Surrogate-model predictions

{"formula": "HfB2(11-20) on an Ag2BaGeS4(100) substrate", "xc": "surrogate r²SCAN+rVV10", "remark": "this method failed a lab check: work of separation", "work of separation [J/m²]": 1.76}
{"formula": "F-43m BAs(110) on Pna21 MgSiN2(100)", "xc": "surrogate r²SCAN+rVV10", "work of separation [J/m²]": 2.12}